Neural-network predictions for materials that may not exist (not first-principles results)

With ML-r²SCAN+rVV10 with HSE06 band edges, we obtain for the ZrGe (001)/CaMg2As2 (0001) interface (remark: this method failed a lab check) a φ_Bn of 0.96 eV.

With ML-r²SCAN+rVV10 with HSE06 band edges, we obtain for the YGa2 (0001)/P (010) interface (remark: this method failed a lab check) a φ_Bn of 0.21 eV.

Calculations on the LaNi2 (110)/K2S (110) interface, lattice match 2 with ML-r²SCAN+rVV10 with HSE06 band edges (remark: this method failed a lab check) yield a φ_Bn of 0.38 eV.

With ML-r²SCAN+rVV10 with HSE06 band edges, we obtain for Fm-3m Al(100) on F-43m TiCoSb(100) (remark: this method failed a lab check) a φ_Bn of 0.44 eV.

Calculations on the TiSi2 (111) [Fddd]/SrO (100) interface with ML-r²SCAN+rVV10 with HSE06 band edges (remark: this method failed a lab check) yield a φ_Bn of 1.58 eV.

Calculations on I4/mcm W2B(001) on P-4m2 InGaSb2(001) [zincblende (100)] with ML-r²SCAN+rVV10 with HSE06 band edges (remark: this method failed a lab check) yield a φ_Bn of 0.07 eV.

Calculations on Pm-3m ScAl3(100) on Pa-3 RuS2(100) with ML-r²SCAN+rVV10 with HSE06 band edges (remark: this method failed a lab check) yield a φ_Bn of 0.13 eV.

With ML-r²SCAN+rVV10 with HSE06 band edges, we obtain for the CaTi2O4 (001)/SrHfO3 (001) interface (remark: this method failed a lab check) a φ_Bn of 1.21 eV.

With ML-r²SCAN+rVV10 with HSE06 band edges, we obtain for the W2C (010)/TlAsS2 (001) interface (remark: this method failed a lab check) a φ_Bn of 1.21 eV.

With ML-r²SCAN+rVV10 with HSE06 band edges, we obtain for the AuZn (110)/SrWO4 (001) interface (remark: this method failed a lab check) a φ_Bn of 1.52 eV.

Calculations on the Pt (111)/Pr2O2Te (103) interface, lattice match 2 with ML-r²SCAN+rVV10 with HSE06 band edges (remark: this method failed a lab check; 4f levels left out) yield a φ_Bn of 1.56 eV.

Calculations on Pm-3m VRh3(110) on P-1 HfZrO4(001) [baddeleyite (001)] with ML-r²SCAN+rVV10 with HSE06 band edges (remark: this method failed a lab check) yield a φ_Bn of 1.61 eV.

With ML-r²SCAN+rVV10 with HSE06 band edges, we obtain for the LiZn (100)/MoSe2 (0001) interface (remark: this method failed a lab check) a φ_Bn of 0.39 eV.

With ML-r²SCAN+rVV10 with HSE06 band edges, we obtain for the NiMnSb (111)/CaIn2P2 (0001) interface (remark: this method failed a lab check) a φ_Bn of 1.12 eV.

With ML-r²SCAN+rVV10 with HSE06 band edges, we obtain for the Hf3Ge2 (110)/cubic CdSe (110) interface (remark: this method failed a lab check) a φ_Bn of -0.31 eV.

With ML-r²SCAN+rVV10 with HSE06 band edges, we obtain for the Ni3Se2 (10-11)/cubic C (111) interface (remark: this method failed a lab check) a φ_Bn of 4.10 eV.